Learned estimates of DFT results for real and hypothetical materials

With ML-r²SCAN+rVV10, we obtain for Mo(110) on B-ended NbB2(0001) (aluminium diboride structure) (remark: this method failed a lab check) an interfacial cleavage energy of 5.53 J/m^2. With ML-r²SCAN+rVV10, we obtain for Co(0001) on Mo-ended MoB2(0001) (rhombohedral MoB2 structure) (remark: this method failed a lab check) an interfacial cleavage energy of 4.99 J/m^2. Calculations on a film of Zn (0001) on NbSi<sub>2</sub> (0001) with ML-r²SCAN+rVV10 (remark: this method failed a lab check) yield an interfacial cleavage energy of 2.27 J/m^2. With ML-r²SCAN+rVV10, we obtain for a film of Cu (001) on PdSi (011) (remark: this method failed a lab check) an interfacial cleavage energy of 2.88 J/m^2. Calculations on a film of Pb (001) on LiTaO<sub>3</sub> (11−20) with ML-r²SCAN+rVV10 (remark: this method failed a lab check) yield an interfacial cleavage energy of 0.37 J/m^2. Calculations on Sb(0001) on Ti-ended Ti2AlN(0001) (211 MAX structure) with ML-r²SCAN+rVV10 (remark: this method failed a lab check) yield an interfacial cleavage energy of 2.17 J/m^2. With ML-r²SCAN+rVV10, we obtain for Au(111) on ScN(001) (rock salt structure) (remark: this method failed a lab check) an interfacial cleavage energy of 1.34 J/m^2. With ML-r²SCAN+rVV10, we obtain for a film of CuZn (110) on PtSi (011) (remark: this method failed a lab check) an interfacial cleavage energy of 2.43 J/m^2. Calculations on a film of AgMg (110) on CaF<sub>2</sub> (110) with ML-r²SCAN+rVV10 (remark: this method failed a lab check) yield an interfacial cleavage energy of 0.66 J/m^2. Calculations on a film of Al<sub>3</sub>Sc (111) on Mo-ended SrMoO<sub>3</sub> (001) with ML-r²SCAN+rVV10 (remark: this method failed a lab check) yield an interfacial cleavage energy of 2.12 J/m^2. With ML-r²SCAN+rVV10, we obtain for a film of Pt (111) on VB (101) (remark: this method failed a lab check) an interfacial cleavage energy of 4.62 J/m^2. Calculations on a film of CuZn (110) on Sr-ended SrMoO<sub>3</sub> (001) with ML-r²SCAN+rVV10 (remark: this method failed a lab check) yield an interfacial cleavage energy of 1.20 J/m^2. With ML-r²SCAN+rVV10, we obtain for a film of TiN (001) on TiAl-ended Ti<sub>3</sub>AlC (111) (remark: this method failed a lab check) an interfacial cleavage energy of 2.72 J/m^2. Calculations on Pd(111) on MoSi2(001) (molybdenum disilicide structure) with ML-r²SCAN+rVV10 (remark: this method failed a lab check) yield an interfacial cleavage energy of 4.58 J/m^2. With ML-r²SCAN+rVV10, we obtain for a film of Co (0001) on Na<sub>2</sub>O (111) (remark: this method failed a lab check) an interfacial cleavage energy of 0.60 J/m^2. With ML-r²SCAN+rVV10, we obtain for a film of AgMg (110) on MoC (10−10) (remark: this method failed a lab check) an interfacial cleavage energy of 2.68 J/m^2. Calculations on a film of Li (110) on Li<sub>2</sub>O (110) with ML-r²SCAN+rVV10 (remark: this method failed a lab check) yield an interfacial cleavage energy of 0.96 J/m^2. Calculations on a film of Bi (0001) on N-ended MoN (11−20) with ML-r²SCAN+rVV10 (remark: this method failed a lab check) yield an interfacial cleavage energy of 0.42 J/m^2. With ML-r²SCAN+rVV10, we obtain for Sn(100) on Pd-ended PdCoO2(0001) (delafossite structure) (remark: this method failed a lab check) an interfacial cleavage energy of 3.64 J/m^2. With ML-r²SCAN+rVV10, we obtain for Ba(110) on SrO(001) (rock salt structure) (remark: this method failed a lab check) an interfacial cleavage energy of 0.46 J/m^2. Calculations on a film of Cu (111) on Si-ended Mo<sub>3</sub>Si (110) with ML-r²SCAN+rVV10 (remark: this method failed a lab check) yield an interfacial cleavage energy of 3.19 J/m^2. With ML-r²SCAN+rVV10, we obtain for a film of NiAl (110) on C49-type TiSi<sub>2</sub> (010) (remark: this method failed a lab check) an interfacial cleavage energy of 2.85 J/m^2. Calculations on Au(001) on LaInO3(010) (orthorhombic perovskite structure) with ML-r²SCAN+rVV10 (remark: this method failed a lab check) yield an interfacial cleavage energy of 1.57 J/m^2. With ML-r²SCAN+rVV10, we obtain for Pd(001) on Hf-ended SrHfO3(101) (orthorhombic perovskite structure) (remark: this method failed a lab check) an interfacial cleavage energy of 1.60 J/m^2. With ML-r²SCAN+rVV10, we obtain for a film of Re (0001) on Hf-ended SrHfO<sub>3</sub> (010) (remark: this method failed a lab check) an interfacial cleavage energy of 1.59 J/m^2. Calculations on a film of Au (111) on BeO (10−10) with ML-r²SCAN+rVV10 (remark: this method failed a lab check) yield an interfacial cleavage energy of 0.56 J/m^2. With ML-r²SCAN+rVV10, we obtain for a film of CoAl (110) on ZnO (10−10) (remark: this method failed a lab check) an interfacial cleavage energy of 1.80 J/m^2. Calculations on a film of Ag (111) on IrO<sub>2</sub> (110) with ML-r²SCAN+rVV10 (remark: this method failed a lab check) yield an interfacial cleavage energy of 1.82 J/m^2. With ML-r²SCAN+rVV10, we obtain for a film of Na (110) on baddeleyite-type ZrO<sub>2</sub> (001) (remark: this method failed a lab check) an interfacial cleavage energy of 0.85 J/m^2. Calculations on a film of Ir (111) on KMgF<sub>3</sub> (110) with ML-r²SCAN+rVV10 (remark: this method failed a lab check) yield an interfacial cleavage energy of 0.56 J/m^2. Calculations on Ti(0001) on VC(001) (rock salt structure) with ML-r²SCAN+rVV10 (remark: this method failed a lab check) yield an interfacial cleavage energy of 4.37 J/m^2. Calculations on a film of Ba (110) on corundum-type In<sub>2</sub>O<sub>3</sub> (11−20) with ML-r²SCAN+rVV10 (remark: this method failed a lab check) yield an interfacial cleavage energy of 2.37 J/m^2.